Rough figures, taken from calculations and perturbed at random.

If approximate HSE06 is used for B on Si's site next to Sc on Si's site in 4H-SiC (P63mc), the resulting pairing energy (isolated defects minus complex) for neutral defects is 0.42 eV.
The pairing energy (isolated defects minus complex) for neutral defects that approximate HSE06 assigns to Ga on In's site next to Zn on In's site in bixbyite In2O3 (Ia-3) is 0.5 eV.
Within the approximate HSE06 approximation, the pairing energy (isolated defects minus complex) for neutral defects for the Y_Hf-V_O associate in ZrHfO4 (Pc, atomically ordered alloy) takes the value 4.12 eV.
Approximate HSE06 pairing energy (isolated defects minus complex) for neutral defects for the C_Si-O_i associate in α-quartz SiO2: 0.8 eV.
Result for the C_Si-P_Ge associate in zinc-blende SiGe (atomically ordered alloy) (remark: C_Si–P_Ge(0) can rearrange into a lower defect; C_Si(0) can rearrange into a lower defect), approximate HSE06 level, pairing energy (isolated defects minus complex) for neutral defects: about 0.02 eV.
